# Output of a DFT surrogate for possibly hypothetical materials

Pn-3m SiC2N4(100) grown on F-43m Li2AgSb(100), coincidence cell 3
functional: ML-r²SCAN+rVV10 with HSE06 band edges
valence band offset E_v(SiC2N4) − E_v(Li2AgSb): -3.7 eV

P6/mmm Li3N(10-10) grown on P-31m SrSb2O6(10-12)
functional: ML-r²SCAN+rVV10 with HSE06 band edges
valence band offset E_v(Li3N) − E_v(SrSb2O6): 3.8 eV

Fm-3m BaTe(100) grown on P-3m1 SrMg2Bi2(0001)
functional: ML-r²SCAN+rVV10 with HSE06 band edges
valence band offset E_v(BaTe) − E_v(SrMg2Bi2): -1.7 eV

Cmcm CsCuO(100) on P21/c TaON(100)
functional: ML-r²SCAN+rVV10 with HSE06 band edges
valence band offset E_v(CsCuO) − E_v(TaON): 2.0 eV

P21/c ZrO2(110) grown on R-3 La4Ti3O12(01-12)
functional: ML-r²SCAN+rVV10 with HSE06 band edges
valence band offset E_v(ZrO2) − E_v(La4Ti3O12): 0.0 eV

P63/mmc InSe(0001) grown on Pbcm TlF(001)
functional: ML-r²SCAN+rVV10 with HSE06 band edges
valence band offset E_v(InSe) − E_v(TlF): 0.6 eV

P2/c LuTaO4(010) grown on P-3m1 La2O2S(0001)
functional: ML-r²SCAN+rVV10 with HSE06 band edges
valence band offset E_v(LuTaO4) − E_v(La2O2S): -1.9 eV

P3121 GaAsO4(0001) grown on Pm-3m BaSnO3(110)
functional: ML-r²SCAN+rVV10 with HSE06 band edges
valence band offset E_v(GaAsO4) − E_v(BaSnO3): -1.2 eV

P-43m Cu3NbSe4(110) grown on Pm-3m KTaO3(110)
functional: ML-r²SCAN+rVV10 with HSE06 band edges
valence band offset E_v(Cu3NbSe4) − E_v(KTaO3): 2.6 eV

Fm-3m SnF3(110) grown on I4mm Pb2ZrTiO6(110) [perovskite (100)]
functional: ML-r²SCAN+rVV10 with HSE06 band edges
valence band offset E_v(SnF3) − E_v(Pb2ZrTiO6): -0.4 eV

Amm2 La4O4Se3(100) grown on F-43m ZnSe(100)
functional: ML-r²SCAN+rVV10 with HSE06 band edges
valence band offset E_v(La4O4Se3) − E_v(ZnSe): -0.3 eV

Fm-3m PbSe(100) grown on C2/c Ta2O5(110), coincidence cell 2
functional: ML-r²SCAN+rVV10 with HSE06 band edges
valence band offset E_v(PbSe) − E_v(Ta2O5): 2.8 eV

Pnma SrCaGe(001) grown on R-3m B6O(0001)
functional: ML-r²SCAN+rVV10 with HSE06 band edges
valence band offset E_v(SrCaGe) − E_v(B6O): 2.2 eV

P63/mmc Na3Sb(0001) grown on I-42d CuInS2(103), coincidence cell 2
functional: ML-r²SCAN+rVV10 with HSE06 band edges
valence band offset E_v(Na3Sb) − E_v(CuInS2): 0.5 eV

P63mc CdSe(10-10) grown on Fm-3m CaTe(100)
functional: ML-r²SCAN+rVV10 with HSE06 band edges
valence band offset E_v(CdSe) − E_v(CaTe): -0.6 eV

Fm-3m PbS(110) grown on P4mm PbTiO3(100)
functional: ML-r²SCAN+rVV10 with HSE06 band edges
valence band offset E_v(PbS) − E_v(PbTiO3): 1.6 eV

P63/mmc GaSe(0001) grown on R-3m KLaO2(0001)
functional: ML-r²SCAN+rVV10 with HSE06 band edges
valence band offset E_v(GaSe) − E_v(KLaO2): -1.0 eV

C2/c Nb2O5(100) grown on R-3c Al2O3(0001), coincidence cell 2
functional: ML-r²SCAN+rVV10 with HSE06 band edges
valence band offset E_v(Nb2O5) − E_v(Al2O3): -0.6 eV

Fm-3m LiI(100) grown on Pm-3m KTaO3(100)
functional: ML-r²SCAN+rVV10 with HSE06 band edges
valence band offset E_v(LiI) − E_v(KTaO3): 1.3 eV

R-3c Fe2O3(10-11) grown on P42/nmc ZrO2(100)
functional: ML-r²SCAN+rVV10 with HSE06 band edges
valence band offset E_v(Fe2O3) − E_v(ZrO2): 0.8 eV

F-43m AlP(110) grown on P42/mnm MnO2(110)
functional: ML-r²SCAN+rVV10 with HSE06 band edges
valence band offset E_v(AlP) − E_v(MnO2): 0.5 eV

P42/mnm TiO2(100) on Fm-3m Na2O(111)
functional: ML-r²SCAN+rVV10 with HSE06 band edges
valence band offset E_v(TiO2) − E_v(Na2O): -2.2 eV

Pnnm InS(100) grown on Cmce KO(111)
functional: ML-r²SCAN+rVV10 with HSE06 band edges
valence band offset E_v(InS) − E_v(KO): -1.3 eV

R-3c Cr2O3(01-12) grown on R-3m Ba3As2O8(01-12)
functional: ML-r²SCAN+rVV10 with HSE06 band edges
valence band offset E_v(Cr2O3) − E_v(Ba3As2O8): 1.5 eV

Fm-3m CaSe(100) grown on R-3 SbI3(10-11), coincidence cell 2
functional: ML-r²SCAN+rVV10 with HSE06 band edges
valence band offset E_v(CaSe) − E_v(SbI3): 0.7 eV

Fm-3m KBr(100) grown on Fm-3m PbTe(110)
functional: ML-r²SCAN+rVV10 with HSE06 band edges
valence band offset E_v(KBr) − E_v(PbTe): -2.5 eV

P42/mnm ZnF2(100) grown on R3m InSe(0001)
functional: ML-r²SCAN+rVV10 with HSE06 band edges
valence band offset E_v(ZnF2) − E_v(InSe): -4.4 eV

Fm-3m CeO2(110) grown on I-42d CuBSe2(103)
functional: ML-r²SCAN+rVV10 with HSE06 band edges
valence band offset E_v(CeO2) − E_v(CuBSe2): -1.8 eV

P-42m AgIn5Se8(001) grown on I-42d ZnSnAs2(100)
functional: ML-r²SCAN+rVV10 with HSE06 band edges
valence band offset E_v(AgIn5Se8) − E_v(ZnSnAs2): -1.0 eV

R-3m NaHF2(01-12) grown on I41/a SrMoO4(101)
functional: ML-r²SCAN+rVV10 with HSE06 band edges
valence band offset E_v(NaHF2) − E_v(SrMoO4): -2.9 eV

Pnma SrCO3(001) grown on P63mc CdS(10-10)
functional: ML-r²SCAN+rVV10 with HSE06 band edges
valence band offset E_v(SrCO3) − E_v(CdS): -1.0 eV

Fm-3m KF(100) grown on Fm-3m ZrO2(110)
functional: ML-r²SCAN+rVV10 with HSE06 band edges
valence band offset E_v(KF) − E_v(ZrO2): -3.3 eV